Output of a DFT surrogate for materials that may not exist (not simulated directly)

compound	functional	remark	mass density (ρ) [g/cm3]
glassy Te0.68Ga0.26Sb0.06	ML-r2SCAN+rVV10	a learned potential made the glass	5.48